{"formula": "(110) Cu1 In2 La8 Mn1 Ru1 surface", "sg": "C2", "xc": "ML-DFT-r2SCAN", "electron work function [eV]": 2.72}
{"formula": "(100) Ag1 Nb1 Pd6 surface", "sg": "Cmmm", "xc": "ML-DFT-r2SCAN", "electron work function [eV]": 4.70}